| crystal | space group | functional | remark | result |
|---|---|---|---|---|
| orthorhombic NiHfNb$_2$O$_8$ | Immm, No. 71 | ML-r²SCAN | - | elastic shear modulus 93 GPa |
| orthorhombic Ba$_5$Sb$_4$(201) covered by orthorhombic Fe$_3$C(010) | - | ML-r²SCAN+rVV10 with HSE06 band edges | this method failed a lab check | electron injection barrier 0.20 eV |